Approximate values from a learned model for real and hypothetical materials:

1. Ag$_{12}$GaTi$_5$Sb$_6$ (P6$_3$/mcm): ML-DFT-r2SCAN K$_0$ 96 GPa
2. Al2SiO5 (Cmcm), (010) surface, from the bulk band edges: ML-DFT-r2SCAN IP 8.85 eV